Estimated by a model fitted to DFT

Crystal & Theory & Remark & Work of separation [J/m²] \\
\hline
orthorhombic Ni$_{3}$B(001) deposited on hexagonal BN(0001) & ML-r2SCAN+rVV10 & this method failed a lab check: work of separation & 0.95 \\
Al$_{3}$Sc(111)/Al-terminated Ti$_{2}$AlN(0001) (211 MAX structure) & ML-r2SCAN+rVV10 & this method has passed no lab check, and failed one on pairs that react & 2.4 \\
Ia-3d Y3Al5O12(100) on Pnnm CaCl2(010) & ML-r2SCAN+rVV10 & - & 0.71 \\
Ta3AlC2(0001)/K2PtCl4(100) stack & ML-r2SCAN+rVV10 & this method failed a lab check: work of separation & 0.75 \\